{"formula": "Zn₈Sb₄Ir₃Os", "sg": "P3̄m1, #164", "xc": "ML-r²SCAN", "elastic tensor component C13 [GPa]": 82}
{"formula": "Y₉Pd₆H", "sg": "P6̄2m, #189", "xc": "ML-r²SCAN", "elastic tensor component C13 [GPa]": 62}
{"formula": "In2SbP", "sg": "R3m", "xc": "ML-r2SCAN+rVV10", "elastic tensor component C13 [GPa]": 34}
{"formula": "Mg3NBr", "sg": "R3m", "xc": "ML-r²SCAN", "elastic tensor component C13 [GPa]": 22}
{"formula": "Se10H10I4O", "sg": "Cc", "xc": "ML-r2SCAN+rVV10", "elastic tensor component C13 [GPa]": 6}
{"formula": "Mo₅InAs", "sg": "P4/mmm, #123", "xc": "ML-r²SCAN", "elastic tensor component C13 [GPa]": 138}
{"formula": "PdRhGe2", "sg": "Pmn21", "xc": "ML-r²SCAN", "elastic tensor component C13 [GPa]": 117}
{"formula": "Sc3Te2S", "sg": "C2/m", "xc": "ML-r²SCAN", "elastic tensor component C13 [GPa]": 50}
{"formula": "Ca₅Pd₂Sn", "sg": "I4/mcm, #140", "xc": "ML-r²SCAN", "elastic tensor component C13 [GPa]": 29}
{"formula": "Cs₂NaMn(ZrN)₆", "sg": "P2₁/c, #14", "xc": "ML-r²SCAN", "elastic tensor component C13 [GPa]": 28}
{"formula": "Nb₂MnSi₃", "sg": "P6₃/mmc, #194", "xc": "ML-r²SCAN", "elastic tensor component C13 [GPa]": 118}
{"formula": "Mn₆Sn₅Al", "sg": "Cmmm, #65", "xc": "ML-r²SCAN", "elastic tensor component C13 [GPa]": 39}
{"formula": "Zn₂CoNi", "sg": "P4/mmm, #123", "xc": "ML-r²SCAN", "elastic tensor component C13 [GPa]": 136}
{"formula": "Sc₂CoVO₆", "sg": "R3, #146", "xc": "ML-r2SCAN+U", "elastic tensor component C13 [GPa]": 120}
{"formula": "Ti₂NbSe₄", "sg": "C2/m, #12", "xc": "ML-r²SCAN", "elastic tensor component C13 [GPa]": 44}
{"formula": "TiMnNi2Pt2Sc2", "sg": "P-4m2", "xc": "ML-r²SCAN", "elastic tensor component C13 [GPa]": 139}